Surrogate-model predictions

the zinc chromite (100) (Fd-3m)/BaSiN₂ (010) (Cmce) interface was studied in ML-predicted r2SCAN+rVV10, where its ideal work of separation (W_sep) equals 1.1 J/m². Within ML-predicted r2SCAN+rVV10, the Co₂FeSi (100) (Fm-3m)/TmNiSb (100) (F-43m) interface (remark: this method failed a lab check: work of separation) is found to have an ideal work of separation (W_sep) of 3.2 J/m². Within ML-predicted r2SCAN+rVV10, the cesium oxide (0001) (R-3m)/RbSmS₂ (0001) (R-3m) interface is found to have an ideal work of separation (W_sep) of 0.4 J/m². Within ML-predicted r2SCAN+rVV10, the arsenic triselenide (010) (P2₁/c)/gallium antimonide (110) (F-43m) interface is found to have an ideal work of separation (W_sep) of 0.4 J/m². Im-3m Li(100) on F-43m VFeSb(110) was studied in ML-predicted r2SCAN+rVV10 (remark: this method failed a lab check: work of separation), where its ideal work of separation (W_sep) equals 1.9 J/m². the tungsten carbide (10-10) (P-6m2)/PtGeSe (010) (Pca2₁) interface was studied in ML-predicted r2SCAN+rVV10 (remark: this method failed a lab check: work of separation), where its ideal work of separation (W_sep) equals 1.2 J/m². Within ML-predicted r2SCAN+rVV10, Pm-3m YZn(110) on Pnnm InS(100) (remark: this method failed a lab check: work of separation) is found to have an ideal work of separation (W_sep) of 1.9 J/m². Within ML-predicted r2SCAN+rVV10, Pm-3m CoAl(110) on P63/mmc Co(10-10) is found to have an ideal work of separation (W_sep) of 4.1 J/m². Within ML-predicted r2SCAN+rVV10, the barium hexafluoronickelate(IV) (11-20) (R-3m)/sodium selenide (111) (Fm-3m) interface is found to have an ideal work of separation (W_sep) of 0.9 J/m². Within ML-predicted r2SCAN+rVV10, the sodium chloride (100) (Fm-3m)/thallium bromide (100) (Pm-3m) interface is found to have an ideal work of separation (W_sep) of 0.2 J/m². the ruthenium diantimonide (110) (Pnnm)/Hf₂N₂S (0001) (P-3m1) interface was studied in ML-predicted r2SCAN+rVV10, where its ideal work of separation (W_sep) equals 0.6 J/m². the potassium hydride (110) (Fm-3m)/sodium chloride (110) (Fm-3m) interface was studied in ML-predicted r2SCAN+rVV10, where its ideal work of separation (W_sep) equals 0.8 J/m². the SrSi₆N₈ (010) (Imm2)/potassium nitrate (11-20) (R3m) interface was studied in ML-predicted r2SCAN+rVV10, where its ideal work of separation (W_sep) equals 0.9 J/m². Within ML-predicted r2SCAN+rVV10, a cadmium (0001)/tantalum hemicarbide (0001) stack (remark: this method has passed no lab check, and failed one on pairs that react) is found to have a separation work of 2.8 J/m². the dimolybdenum carbide (101) (Pbcn)/triiron aluminide (111) (Fm-3m) interface was studied in ML-predicted r2SCAN+rVV10, where its ideal work of separation (W_sep) equals 4.8 J/m². P6/mmm BaAg5(0001) on P63/mmc Ti3Al(0001) was studied in ML-predicted r2SCAN+rVV10, where its ideal work of separation (W_sep) equals 2.9 J/m².